A fitted model's guesses for possibly hypothetical materials (not simulated directly).

## Ca2Rh5AlB2 (calcium rhodium aluminum boride) in P4/mbm, (110) facet
ML-r²SCAN results
surface energy per unit area: 1.76 J m-2

## Ti2HgN in P-3m1
ML-r²SCAN results
estimated energy band gap: 0.00 eV